Surrogate-model predictions

{"compound": "monoclinic HfO2", "system": "arsenic substituting for hafnium next to the hafnium vacancy", "method": "estimated HSE06", "remark": "shallow levels aren't counted", "charge transition level (0/-3) below the conduction band minimum [eV]": 3.89}
{"compound": "TiO2", "system": "Fe on the Ti site paired with a Ti vacancy carrying total charge -4, rutile", "method": "ML-predicted HSE06", "migration energy [eV]": 1.77}
{"compound": "β-Ga2O3", "system": "C_Ga substitutional defect directly beside Al at a site normally held by Ga", "method": "ML-HSE06", "binding energy (positive if they attract) (between neutral defects) [eV]": 0.05}
{"compound": "α-Al2O3", "system": "complex of Cl on the O site and an extra, interstitial O atom", "method": "surrogate HSE06", "remark": "shallow levels aren't counted", "thermodynamic charge transition level (+1/-1) from the valence band [eV]": 3.68}
{"compound": "bulk 2H-WS2", "system": "P_S substitutional defect as a nearest neighbour of C at a site normally held by S", "method": "estimated HSE06", "binding energy of the complex formed via C_S(-1) + P_S(-1) → C_S–P_S(-2) [eV]": -0.18}
{"compound": "tetragonal SrTiO3", "space_group": "I4/mcm", "system": "C on O's site next to Sn on Ti's site", "method": "estimated HSE06", "neutral binding energy [eV]": 0.13}
{"compound": "wurtzite ZnO", "system": "complex of one Zr atom in place of a host Zn atom and the N-on-O substitution at nearest-neighbour separation", "method": "estimated HSE06", "remark": "shallow levels aren't counted", "+2/+1 level, VBM-referenced [eV]": 0.06}
{"compound": "4H-SiC", "system": "one Mn atom in an interstitial position immediately neighbouring Ti at a site normally held by C", "method": "surrogate HSE06", "binding energy (positive if they attract) (Ti_C(0) + Mn_i(+2) → Ti_C–Mn_i(+2)) [eV]": 1.02}
{"compound": "Cu2O", "space_group": "Pn-3m", "system": "interstitially diffusing Ge with charge +4, cuprite", "method": "ML-predicted r2SCAN", "migration barrier [eV]": 0.89}
{"compound": "alpha-quartz SiO2", "space_group": "P3221", "system": "1NN complex of C occupying one O site with a vacant Si site", "method": "estimated HSE06", "remark": "shallow levels aren't counted", "ε(+2/+1) above the valence band maximum [eV]": 3.52}
{"compound": "AlAs", "space_group": "F-43m", "system": "copper migration by the interstitial mechanism, zinc-blende, charge 0", "method": "ML-predicted HSE06", "activation energy for migration [eV]": 0.41}
{"compound": "bixbyite In2O3", "system": "interstitial Y atom in charge state +3", "method": "ML-r2SCAN", "rate-limiting migration barrier [eV]": 1.55}